A fitted model's guesses for materials that may not exist (not simulated directly).

According to ML-r2SCAN+rVV10 with HSE06 band edges, Li incorporated on the Zn sublattice (Li_Zn) in orthorhombic magnesium zinc sulfide MgZnS2 (#31) (remark: further charges may be stable) has a (0/−1) level relative to the valence band maximum of 0.75 eV.
At the ML-r2SCAN with HSE06 band edges level, an Ag vacancy (V_Ag) in keutschite (Cu2AgAsS4) (remark: further charges may be stable) shows a (0/−1) level relative to the valence band maximum of 0.02 eV.
At the ML-DD-RSH-CAM level, a Nb interstitial (Nb_i) in monoclinic iron niobium oxide FeNbO4 (#12) (remark: further charges may be stable) shows a (0/−1) level relative to the valence band maximum of 4.55 eV.
At the ML-DFT-HSE06 level, Sb on Se's site in ZrSe3 (P21/m) (remark: further charges may be stable) shows a (0/−1) level relative to the valence band maximum of 0.73 eV.